Crystal	Space group	Method	Result
orthorhombic Ca<sub>2</sub>AlZn<sub>3</sub>Co<sub>8</sub>Si<sub>10</sub>	Cmcm	ML-r2SCAN	CIE 1976 lightness 72
orthorhombic Rb<sub>5</sub>ScNb<sub>2</sub>O<sub>9</sub>	Fmmm	ML-r2SCAN	high-frequency edge of the phonon DOS 847 cm⁻¹
monoclinic ordered CaSe<sub>0.75</sub>S<sub>0.25</sub>	P2/c	ML-r²SCAN+SOC	spin-splitting coefficient α<sub>CB</sub> 0.000 eV Å
rhombohedral Cs<sub>4</sub>CdSb<sub>2</sub>	R-3m	ML-r²SCAN+rVV10	estimated lowest direct energy gap with spin–orbit effects 1.1 eV